ML estimates for possibly hypothetical materials:

[ML-r²SCAN shifted to the HSE06 gap] Zn5(BO3)3Cl in Cm: refractive index at 589 nm = 1.72
[ML-r²SCAN+rVV10] CdRhF5 in C2/c: A_U = 5.4
[ML-r2SCAN] Li4Nb10Si3C2 in P21/c: ε″ (interband, 0.5 eV) = 66
[ML-r2SCAN] BaGaSn2 in Cmcm: atomisation energy per atom including spin-orbit effects = 3.20 eV/atom
[ML-r2SCAN] Mg9Sc2V12Rh in P4/mmm: real part ε_1 of the complex permittivity for 633 nm light = -0.1
[ML-r2SCAN] KZnCl3 in Pnma: highest polar longitudinal optical phonon frequency = 295 cm^-1
[ML-r²SCAN+rVV10] orthorhombic LaYO3(110) grown on rhombohedral TiNb3O6(11-20): potential step due to the interface dipole = -2.19 eV
[ML-r2SCAN] Ba3FeNi3Ge12 in P2/c: lowest plasma frequency ω_p = 1.50 eV
[ML-r²SCAN+rVV10 with HSE06 band edges] CdInSbTe in R3m, indium vacancy defect, under the most favorable growth conditions for the defect (remark: further charges may be stable): defect formation energy of the 0 charge state for E_F at the valence band edge = 2.38 eV
[ML-r2SCAN] CsCa(NO2)3 in R3: estimated band-gap deformation potential dE_g/d ln V = 1.24 eV
[ML-r²SCAN+rVV10] Cu2CdCaTeS3 in Cm: tensile modulus = 39.3 GPa
[ML-r2SCAN] Y2CuIr3 in R-3m: width of the hyperbolic region = 0.000 eV